| crystal | symmetry | system | theory | E_vac − E_F [eV] |
|---|---|---|---|---|
| Ga3OsTb | Pm-3m | (111) surface | ML-r2SCAN meta-GGA | 3.8 |
| Fe5Cd2 | C2/c | (111) surface | ML-r2SCAN meta-GGA | 3.9 |